| Compound | Symmetry | Case | Method | Remark | Result |
|---|---|---|---|---|---|
| Cr in Cu at 850 K | - | - | ML-r²SCAN | - | free energy of grain boundary segregation -0.30 eV |
| ZnPd6Si | P4/mmm | - | ML-r²SCAN | - | predicted E_gap 0.00 eV |
| Sc6Ni15Si7 | R-3m | - | ML-r²SCAN | - | predicted E_gap 0.00 eV |
| AlLiC | R-3m, rhombohedral | (10-17) surface plane, from the bulk band edges | ML-r²SCAN | - | ionisation energy 3.18 eV |
| P6/mmm LaCu2(10-11) on a F-43m zinc sulfide (100) substrate | - | - | ML-r2SCAN+rVV10 with HSE06 band edges | this method failed a lab check | Φ_Bn 1.33 eV |
| Fe4Co2SnIr7 | I41/amd | - | ML-r²SCAN | - | plasma frequency 3.47 eV |
| P63/mmc ruthenium(0001) on an I222 Ag2BaSnSe4(001) substrate | - | - | ML-r2SCAN+rVV10 with HSE06 band edges | this method failed a lab check | Φ_Bn 0.81 eV |
| Si0.86Mg0.14O1.544N0.211 glass | - | - | an ML model of a learned potential | - | density 2.40 g/cc |
| Cu5Pd2Si | Pbam, orthorhombic | Si vacancy hopping, path: the easiest | ML-r2SCAN on a learned potential's paths | - | diffusion energy barrier 1.21 eV |
| gallium nitride | P63/mmc, hexagonal | V_Ga | ML-HSE06 | further charges may be stable | (0/-) acceptor level above the valence band 1.30 eV |
| Ga0.8125Al0.1875Sb/Al0.1875In0.8125P interface, pseudomorphic on InAs(110) | - | - | ML-HSE06+SOC | this method failed a lab check | valence band offset (Al0.1875Ga0.8125Sb relative to In0.8125Al0.1875P) 0.89 eV |
| R-3m lithium cobalt oxide (0001) on a R-3c indium fluoride (01-12) substrate | - | - | ML-r2SCAN+rVV10 | this method failed a lab check | W_sep 0.91 J/m² |
| rhodium(111)/rock salt-type niobium nitride (001) interface | - | - | ML-r2SCAN+rVV10 | this method failed a lab check | W_sep 3.51 J/m² |
| amorphous La38Ca38Y24 oxide | - | - | ML-r2SCAN+rVV10 | a learned potential made the glass | Young's modulus E 78 GPa |
| FeBiSbO6 | P-3, trigonal | - | ML-r²SCAN | - | direction-averaged coefficient of linear thermal expansion (CLTE) at 300 K 7.4 ×10⁻⁶ K⁻¹ |
| a-Be2Sm2O5/gallium nitride gate stack | - | - | ML-r2SCAN with hybrid band edges | a learned potential made the glass; this method failed a lab check; 4f levels left out | electron tunneling barrier 1.79 eV |